Every entry in this file is a machine-learned estimate of what the listed functional would return, not a calculated or measured result. Some random noise has been added.

With the ML-predicted HSE06 functional, the association energy (energy released on pairing, with all species neutral) for CdTe with substitutional Cl on the Te site sitting right next to one Fe atom in an interstitial position works out to about 0.3 eV.
Going by ML-predicted HSE06, the binding energy (separated minus paired, all defects neutral) for the Li interstitial paired with the Sb-on-O substitution at nearest-neighbour distance in rutile TiO2 should be 0.9 eV.
With exchange and correlation described by ML-predicted r2SCAN, the solute segregation energy (energy with the dopant at its preferred interface site less that with it in the semiconductor) for a single B interstitial in the interfacial region of Nb3Ge/Si(001) (remark: an idealized interface) is about -3.28 eV.
With ML-predicted r2SCAN+rVV10, the relaxed work of adhesion for the Mo(110)/Sr-ended orthorhombic perovskite-type SrHfO3(010) stack with O at an areal density of 12.0 nm^-2 between the layers (remark: this method failed a lab check: a work of adhesion's change between two substrates) is 1.0 J/m2.
As for a single Pt interstitial sitting between the Ca (fcc) film and the Si(001) surface (remark: an idealized interface), the bulk-to-interface segregation energy with ML-predicted r2SCAN comes out at about -3.4 eV.
The value we adopt for the ML-predicted r2SCAN bulk-to-interface segregation energy of the Co interstitial at the interface between YRh5 (relaxed from COD 1523668) and Ge(111) (remark: an idealized interface) is -2.00 eV.
